Surrogate-model predictions for known or invented materials (not simulated directly).

Formula	Symmetry	Case	Method	Remark	Result
Pd alloyed with Y (T = 700 K)	-	-	ML-r²SCAN	-	Gibbs free energy of grain boundary segregation -0.42 eV
Na1 Nb1 Ni1 O4(110) slab	P4322	-	an ML model of the study of adsorption in HSE06+D4 (starting from r2SCAN's structures)	-	H* adsorption energy ΔE_ads (hybrid DFT, HSE06+D4) -0.10 eV
β-AlGaO3/β-Al0.75Ga1.25O3 on β-AlIn0.25Ga0.75O3(−201)	-	-	an ML model of a dielectric-dependent hybrid with spin–orbit coupling	this method failed a lab check	conduction band discontinuity ΔE_c (positive if higher in β-Al0.75Ga1.25O3) -0.25 eV
Ag1 Co1 F6 Ru1	P-31c	-	ML-r2SCAN+U	-	estimated energy band gap 0.87 eV
Al4 Cu3 Sr2 Zn1	P-4m2	-	ML-r²SCAN	-	bulk modulus 67 GPa
As1 O5 P1(110) slab	C2/c	-	ML-r²SCAN	-	surface formation energy 0.75 J/m^2
Ho1 Nb1 O6 Sr2	Fm-3m	-	ML-HSE06	-	high-frequency dielectric constant 3.99
C12H13B2N	P-1	-	ML-r2SCAN+rVV10	-	effective mass of holes 6.8 m0
Cu	Fm-3m	dilute Al solute	ML-r²SCAN	-	solution energy relative to the elemental solute -0.76 eV
In4 O15 Pb1 Ti4	P-3c1	-	ML-r²SCAN	without LO-TO splitting	maximum zone-center phonon frequency (no LO-TO splitting) 739 cm-1
C13H11N7O3	P2/c	-	ML-r2SCAN+rVV10	-	heat of formation -0.06 eV/atom
Fm-3m RbH(110) on R-3m Bi2Te2Se(0001)	-	-	ML-r2SCAN+rVV10 with HSE06 band edges	-	valence band discontinuity ΔE_v (positive if higher in RbH) 0.33 eV
Cu1 Ge3 La2	P-6m2	-	ML-r²SCAN	-	bulk modulus 82 GPa
LaTa3O9	C2/m	Zr on La's site	ML-HSE06	further charges may be stable	(+1/0) donor level above the valence band 3.84 eV
Li2BaI4	Cmmm	(201) surface	ML-r2SCAN+rVV10	-	ionization energy 6.22 eV
Al0.4375Ga0.5625As/Si0.5Ge0.40625Sn0.09375 on a (001) Si0.25Ge0.75 substrate	-	-	ML-HSE06 with spin–orbit coupling	this method failed a lab check	valence band discontinuity ΔE_v (positive if higher in Al0.4375Ga0.5625As) -0.52 eV
Sb(0001)/Pt2Si(100) interface	-	-	ML-r2SCAN+rVV10	this method failed a lab check	W_sep 1.32 J/m^2
Cl6 K3 Na1 Tl2	C2/m	-	ML-r2SCAN+rVV10	-	effective mass of holes 3.6 m0
Al1 B31 N32	P-43m	-	ML-r²SCAN	-	heat of formation -1.27 eV/atom
Ga2 Nb1 Pd9(102) slab	P4/mmm	-	ML-r²SCAN	-	surface formation energy 1.72 J/m^2
Ge2 Mn1 Zr1(103) slab	P4/nmm	-	ML-r²SCAN	-	work function φ 4.18 eV
Au2 Co9 Ga4 Nb6 Y1	P63/mmc	-	ML-r²SCAN	-	bare plasma frequency ω_pl 1.68 eV
Sr(111)/LaInO3(010) interface	-	-	ML-r2SCAN+rVV10 with HSE06 band edges	-	φ_Bn 1.03 eV
tetragonal VNi3(001)/cubic MgAl2O4(100) stack	-	-	ML-r2SCAN+rVV10	this method failed a lab check	W_sep 2.69 J/m^2
amorphous SiCN (atomic ratio Si:C:N = 15:79:6, 3.056 g/cc)	-	-	ML-r2SCAN+rVV10	a learned potential made the glass	energy of formation from the elements 0.47 eV/atom
F7 Pd1 Y1	P21/c	-	ML-r²SCAN	-	bulk modulus 54 GPa
hexagonal Ru(10-10)/D0a Cu3Al(100) stack, fit 3	-	-	ML-r2SCAN+rVV10	this method failed a lab check	W_sep 4.26 J/m^2
Ti2BiO	I4/mmm	neutral O vacancy, O-rich	ML-r²SCAN	-	formation enthalpy 5.46 eV
amorphous Si-Zn-O-N (cation ratio Si:Zn = 61:39, N/(N+O) = 0.69)	-	-	ML-r²SCAN	a learned potential made the glass	static dielectric constant ε_0 9.9
Fe17 La2	R-3m	-	ML-r²SCAN	-	bare plasma frequency ω_pl 2.97 eV
amorphous ZrHfTiNbOx (Zr:Hf:Ti:Nb = 33:30:22:15)	-	-	ML-r2SCAN with HSE06's shift	a learned potential made the glass; this method failed a lab check	estimated E_g (Tauc) 4.30 eV
Ba2LaLi5S6	C2/m	Ba on Li's site	ML-HSE06	further charges may be stable	(+1/0) donor level above the valence band 3.13 eV